Estimated by a model fitted to DFT

estimated HSE06 gives F interstitial migration in tetragonal SrTiO₃ (+1 charge state) a migration barrier of 2.14 eV.

ML-HSE06 gives a complex of substitutional Al on the Si site and Na at an interstitial site in sinoite (Si₂N₂O) an E_bind (positive means attraction) for (Al_Si–Naᵢ)⁺¹ from Al_Si⁰ + Naᵢ⁺¹ of 0.39 eV.

ML-estimated r2SCAN predicts that Nb migration by the interstitial mechanism in ZrO2 in P21/c (monoclinic, charge +5) has a migration barrier of 2.23 eV.

surrogate HSE06 gives interstitial Cu next to interstitial O in diamond-cubic Ge in Fd-3m an E_bind (positive means attraction) for (Cuᵢ–Oᵢ)⁺¹ from Cuᵢ⁺¹ + Oᵢ⁰ of 0.25 eV.

ML-estimated r2SCAN predicts that the Ni–vacancy pair moving on the Al sublattice in θ-Al₂O₃ (-2 charge state) has a migration barrier of 2.77 eV.

estimated HSE06 gives Ba on Si's site next to interstitial Fe in diamond cubic Si in Fd-3m an E_bind (positive means attraction) for (Ba_Si–Feᵢ)⁺² from Ba_Si⁺¹ + Feᵢ⁺¹ of 0.64 eV.

ML-estimated HSE06 predicts that Ga on As's site next to Mg on Ga's site in zinc-blende GaAs in F-43m (remark: shallow levels aren't counted) has a transition level ε(+1/0) measured from the VBM of 0.13 eV.

estimated HSE06 gives interstitial Be next to interstitial H in rhombohedral LaAlO3 in R-3c (remark: shallow levels aren't counted) a transition level ε(+1/-1) measured down from the CBM of 0.25 eV.

surrogate HSE06 predicts that a complex of a missing Ce atom and N at an interstitial site in ceria (CeO₂) in Fm-3m has an E_bind (positive means attraction) for (V_Ce–Nᵢ)⁺³ from V_Ce⁰ + Nᵢ⁺³ of 3.5 eV.

estimated HSE06 predicts that the I–vacancy pair moving on the O sublattice in α-quartz GeO₂ (+3 charge state) has a migration barrier of 2.97 eV.

surrogate HSE06 predicts that a complex of substitutional Al on the Hf site and substitutional Cu on the Hf site in monoclinic HfO₂ has an E_bind (positive means attraction) for (Al_Hf–Cu_Hf)⁻³ from Al_Hf⁻¹ + Cu_Hf⁻² of 0.18 eV.

estimated HSE06 predicts that a complex of substitutional Ag on the Mo site and Na at an interstitial site in molybdenite (MoS₂) in P6₃/mmc (remark: shallow levels aren't counted) has a transition level ε(-1/-2) measured from the VBM of 0.93 eV.

surrogate HSE06 gives Re on B's site next to interstitial H in cubic BAs in F-43m an E_bind (positive means attraction) for p-type limit, EF = Ev of 0.34 eV.

ML-HSE06 gives a complex of substitutional Nb on the Sn site and Cr at an interstitial site in rutile SnO₂ an E_bind (positive means attraction) for (Nb_Sn–Crᵢ)⁺⁴ from Nb_Sn⁺¹ + Crᵢ⁺³ of -0.96 eV.

surrogate HSE06 gives a vacancy of O next to interstitial Ga in beta-Ga2O3 in C2/m an E_bind (positive means attraction) for (V_O–Gaᵢ)⁺¹ from V_O⁰ + Gaᵢ⁺¹ of 1.12 eV.

ML-estimated HSE06 predicts that a complex of substitutional In on the W site and substitutional S on the Se site in 2H-WSe₂ has an E_bind (positive means attraction) for (In_W–S_Se)⁻¹ from In_W⁻¹ + S_Se⁰ of 0.15 eV.

ML-predicted r2SCAN gives N migration by the vacancy mechanism in AlAs in F-43m (zinc-blende, on As's site, paired with a vacancy of As, charge 0) a migration barrier of 2.57 eV.

ML-predicted HSE06 gives a complex of substitutional Al on the In site and substitutional Si on the In site in zinc blende InP an E_bind (positive means attraction) for neutral defects of -0.06 eV.

surrogate r2SCAN predicts that Ge interstitial migration in bixbyite In₂O₃ (+4 charge state) has a migration barrier of 1.5 eV.

ML-HSE06 gives Fe on Zr's site next to N on O's site in HfZrO4 in Pc (an ordered alloy) an E_bind (positive means attraction) for neutral defects of 1.58 eV.

ML-predicted HSE06 predicts that a complex of substitutional Al on the La site and substitutional Zn on the La site in hexagonal La₂O₃ in P-3m1 has an E_bind (positive means attraction) for (Al_La–Zn_La)⁻¹ from Al_La⁰ + Zn_La⁻¹ of 0.28 eV.

ML-HSE06 predicts that interstitial Li next to interstitial O in alpha-quartz SiO2 in P3221 has an E_bind (positive means attraction) for EF = Ev + Eg/2 of 2.14 eV.

ML-estimated r2SCAN predicts that the Si–vacancy pair moving on the Ga sublattice in zinc blende GaSb (+1 charge state) has a migration barrier of 1.88 eV.

surrogate HSE06 gives a complex of substitutional Re on the Ga site and substitutional Zn on the Ga site in zinc blende GaP an E_bind (positive means attraction) for (Re_Ga–Zn_Ga)⁺¹ from Re_Ga⁺² + Zn_Ga⁻¹ of 0.68 eV.

ML-predicted HSE06 predicts that C on N's site next to Cl on N's site in wurtzite AlN in P63mc has an E_bind (positive means attraction) for (C_N–Cl_N)⁺¹ from C_N⁻¹ + Cl_N⁺² of 1.23 eV.

surrogate HSE06 predicts that a complex of substitutional Sc on the Mg site and substitutional Sr on the Mg site in MgO in Fm-3m has an E_bind (positive means attraction) for (Sc_Mg–Sr_Mg)⁻¹ from Sc_Mg⁰ + Sr_Mg⁰ + e⁻ of 0.22 eV.

ML-HSE06 gives a complex of substitutional C on the Si site and substitutional Fe on the Si site in beta-Si₃N₄ in P6₃/m an E_bind (positive means attraction) for (C_Si–Fe_Si)⁻¹ from C_Si⁰ + Fe_Si⁻¹ of 0.48 eV.

surrogate r2SCAN gives Cu interstitial migration in orthorhombic YF₃ (+2 charge state) a migration barrier of 1.61 eV.

ML-predicted HSE06 gives a complex of substitutional Na on the W site and substitutional Si on the W site in 2H-WS₂ in P6₃/mmc (remark: shallow levels aren't counted) a transition level ε(0/-1) measured from the VBM of 0.04 eV.

estimated r2SCAN predicts that Mn interstitial migration in rhombohedral LiTaO₃ (+2 charge state) has a migration barrier of 1.36 eV.

surrogate HSE06 predicts that interstitial F next to interstitial Li in wurtzite ZnO in P63mc has an E_bind (positive means attraction) for neutral defects of 2.77 eV.

ML-HSE06 gives C on O's site next to N on O's site in cubic Y2O3 in Ia-3 (remark: shallow levels aren't counted) a transition level ε(+1/0) measured from the VBM of 3.79 eV.